Estimated by a model fitted to DFT

Formula, Theory, Remark, Ideal work of separation [J m⁻²]
L12 NbIr3(100)/monoclinic Lu2WO6(001) interface, ML-r²SCAN+rVV10, this method failed a lab check: work of separation, 2.96
Fm-3m Ag(110) on Pm-3m TaIr3(100), ML-r²SCAN+rVV10, -, 3.58
orthorhombic YCuS2(100)/tetragonal Cs2HgO2(101) interface, ML-r²SCAN+rVV10, -, 0.3
CuAu(101)/CrB-type VB(101) interface, ML-r²SCAN+rVV10, "this method has passed no lab check, and failed one on pairs that react", 3.13